This document contains no calculations or measurements, only machine-learned estimates of what each named method would give. Some random noise has been added.

With ML-predicted r2SCAN+rVV10, the work of separation (relaxed separated slabs minus the joined interface, per unit area, with the impurity on its preferred side) for a film of Cu (111) on TeO2 (101) with sulfur at an areal density of 7.0 nm^-2 at the interface (remark: this method failed a lab check: a work of adhesion's change between two substrates) is about 0.4 J m⁻².
The predicted binding energy (neutral defects, energy released on pairing) for the complex formed by iron on a lattice site and zirconium at an interstitial site (Fe_{Si}–Zr_{i}) in diamond cubic Si, using ML-predicted HSE06, is about 2.16 eV.
As for interstitial ruthenium at the interface of Si (001) with an overlayer of Pt (fcc) (remark: an idealized interface), the segregation energy (energy change on moving the dopant from inside the semiconductor to its most stable interface site) with ML-predicted r2SCAN comes out at -1.6 eV.
The impurity-modified work of separation for Rh (111) bonded to tetragonal zirconia-structured HfO2 (001) with an amount of chromium equivalent to 0.42 ML in between (remark: not checked against measurements), according to ML-predicted r2SCAN, is 1.6 J m⁻².
The entry for the Ti–Li complex (Ti_Si–Li_Si) in diamond cubic Si records the ML-predicted HSE06 binding energy (positive if they attract) (between neutral defects) as about 2.7 eV.
As for Co (0001) bonded to N-terminated MoN (11-20) with 1.2e15 atoms/cm² of chlorine in between (remark: not checked against measurements), the relaxed adhesion energy (work per area to split the interface, minimized over which surface keeps the impurity) with ML-predicted r2SCAN comes out at 0.7 J m⁻².
In ML-predicted HSE06, the binding energy (positive if they attract) (between neutral defects) associated with N on O's site next to Si on Hf's site in HfO2 (Pca21) is about 0.3 eV.
